Ca₃Nb₂O₈ (0001) in R-3m, rhombohedral, from the bulk band edges | ML-hybrid DFT (HSE06) | ionization energy: 5.67 eV
GaF3 in R-3, (0001) surface, from the bulk band edges | ML-r2SCAN+U+rVV10 | ionization energy: 11.82 eV